Estimates from a network trained on simulations for known or invented materials (not first-principles results)

| Compound | Symmetry | Method | Remark | Result |
|---|---|---|---|---|
| triclinic Mo6 Nb1 S8(100) surface | P1 | ML-RPBE | - | RPBE adsorption energy of OH -0.6 eV |
| Nb<sub>0.7</sub>Hf<sub>0.3</sub>O<sub>2.35</sub>/Ge stack | - | ML-r2SCAN with hybrid band edges | a learned potential made the glass; this method failed a lab check | ΔE<sub>c</sub> (Nb<sub>0.7</sub>Hf<sub>0.3</sub>O<sub>2.35</sub> relative to Ge) 1.3 eV |